compound	symmetry	method	estimated VBM–CBM gap [eV]
Al2 B12 Ga1 Na9 O27	P2₁/c	ML-PBE0	7.17
C1 La3 O12	P2₁/c	ML-DFT-HSE06	1.75
Ac2 Ba1 N5 Np1	Immm	ML-DFT-HSE06	1.40
Bi5 Ge6 Lu1 Te15	P31m	ML-DFT-HSE06	1.14
ScRuNiSn	F-43m	ML-DFT-HSE06	0.00
Au2 Co1 Cu1 Hg1 S4	P1	ML-DFT-HSE06	1.10
Ag3 O12 Rh3 Se2	C2/m	ML-DFT-HSE06	2.06
Ge1 O6 Pd2	Pnnm	ML-DFT-HSE06	1.78
Pt1 Se4 Ti1	P2/m	ML-DFT-HSE06	0.15
Ca1 Cd1 F6	R-3	ML-GW (G0W0@r²SCAN)	5.13
Ba2 Mo1 O5	Cm	ML-DFT-HSE06	3.75
CuSc2Te4	P6/mmm	ML-DFT-HSE06	0.00
RbSbO2	P42/mnm	ML-DFT-HSE06	3.30
Ca1 I6 In1 Mg2	P2₁/m	ML-DFT-HSE06	2.73
I3 Ru1 Tl1	Pnma	ML-DFT-HSE06	1.83
Rb3TaF7	Cm	ML-DFT-HSE06	2.08
K2 Mo2 O8 Pd1	P-1	ML-DFT-HSE06	3.46
Br6 Na3 Sc1	P-31c	ML-DFT-HSE06	4.75
Ra2InSb2F	P212121	ML-DFT-HSE06	1.23
Al6 Li2 Pd2 Se1 Te9	P2/m	an ML model of an optimally tuned hybrid with spin-orbit coupling	1.46
Ge2 K1 Rb1 Te3	P2₁3	ML-DFT-HSE06	2.16
Cr1 K1 O10 S2 Te1	P4mm	ML-DFT-HSE06	3.29
Ga1 Pt1 Rb1 S3	Cmcm	ML-DFT-HSE06	2.10
Ti4MnRh5	P4/mmm	ML-DFT-HSE06	0.00